formula, functional, remark, static dielectric constant
"La2O3–BaO glass (83.5 mol% La2O3, 16.5 mol% BaO)", ML-r²SCAN, a learned potential made the glass, 25
Al11Si73Se16 glass (at.%), ML-r²SCAN, a learned potential made the glass, 13
Al0.45B0.44Si0.11O1.44N0.08 glass, ML-r²SCAN, a learned potential made the glass, 5.7
"WO3–P2O5 glass (92.5 mol% WO3, 7.5 mol% P2O5)", ML-r²SCAN, a learned potential made the glass, 11
Ge4Si29As60Se7 glass (at.%), ML-r²SCAN, a learned potential made the glass, 12
As4Te5Se91 glass (at.%), ML-r²SCAN, a learned potential made the glass, 9
(TiO2)0.424(Nb2O5)0.176(GeO2)0.294(SiO2)0.106 glass, ML-r²SCAN, a learned potential made the glass, 15
(Na2O)0.562(ZrO2)0.328(HfO2)0.109 glass, ML-r²SCAN, a learned potential made the glass, 12
(SiO2)0.471(SnO2)0.379(Y2O3)0.149 glass, ML-r²SCAN, a learned potential made the glass, 11
"Fe63C27H10 glass (at.%, 2.334 g/cc)", ML-r²SCAN, a learned potential made the glass, 13
(CaO)0.651(Al2O3)0.143(SiO2)0.206 glass, ML-r²SCAN, a learned potential made the glass, 10
(TiO2)0.601(K2O)0.266(Ta2O5)0.077(P2O5)0.056 glass, ML-r²SCAN, a learned potential made the glass, 13
In22Te11Se67 glass (at.%), ML-r²SCAN, a learned potential made the glass, 19
(SnO2)0.626(B2O3)0.117(ZnO)0.156(MgO)0.101 glass, ML-r²SCAN, a learned potential made the glass, 13
amorphous Hf65Ti20Zr15 oxide, ML-r²SCAN, a learned potential made the glass, 22
(Ga2O3)0.413(TiO2)0.319(CaO)0.232(Ta2O5)0.036 glass, ML-r²SCAN, a learned potential made the glass, 14
(Ta2O5)0.471(TeO2)0.529 glass, ML-r²SCAN, a learned potential made the glass, 20
"amorphous germanium boron lanthanum oxynitride (B/(Ge+B+La) = 0.11, La/(Ge+B+La) = 0.1, N/(N+O) = 0.4)", ML-r²SCAN, a learned potential made the glass, 11
Si0.67Al0.21Zr0.12O0.87N0.68 glass, ML-r²SCAN, a learned potential made the glass, 9
amorphous Al60Ti40 oxynitride with 43% N, ML-r²SCAN, a learned potential made the glass, 18
"Ta10Si88O2 glass (at.%, 2.511 g/cc)", ML-r²SCAN, a learned potential made the glass, 19
(TiO2)0.621(Ta2O5)0.262(La2O3)0.117 glass, ML-r²SCAN, a learned potential made the glass, 24
GeO0.6N0.93 glass, ML-r²SCAN, a learned potential made the glass, 10
amorphous Si64P36 oxide, ML-r²SCAN, a learned potential made the glass, 4.2
(SiO2)0.551(La2O3)0.225(Al2O3)0.225 glass, ML-r²SCAN, a learned potential made the glass, 11
amorphous P90La10 oxide, ML-r²SCAN, a learned potential made the glass, 6.1
(SiO2)0.745(SrO)0.191(B2O3)0.064 glass, ML-r²SCAN, a learned potential made the glass, 5.7
"WO3–SrO glass (88 mol% WO3, 12 mol% SrO)", ML-r²SCAN, a learned potential made the glass, 11
amorphous Ta56La44 oxynitride with 23% N, ML-r²SCAN, a learned potential made the glass, 23
amorphous Co71Ta19Ti10 oxide, ML-r²SCAN, a learned potential made the glass, 16
"Al93N7 glass (at.%, 2.580 g/cc)", ML-r²SCAN, a learned potential made the glass, 17
Ge11Sb19Te45S25 glass (at.%), ML-r²SCAN, a learned potential made the glass, 26